{"formula": "Ti4P3IrO16", "sg": "Pnma", "xc": "ML-r2SCAN+U shifted to the HSE06 gap", "refractive index at 589 nm": 2.25}
{"formula": "C8F10N2O7W", "sg": "P-1, No. 2", "xc": "ML-r2SCAN+rVV10 shifted to the HSE06 gap", "refractive index at 589 nm": 1.74}
{"formula": "ScCrO3", "sg": "Pnma", "xc": "ML-r2SCAN+U shifted to the HSE06 gap", "refractive index at 589 nm": 2.22}
{"formula": "CeCs2Ge2I14Li4", "sg": "P1, No. 1", "xc": "ML-r2SCAN+rVV10 shifted to the HSE06 gap", "refractive index at 589 nm": 2.23}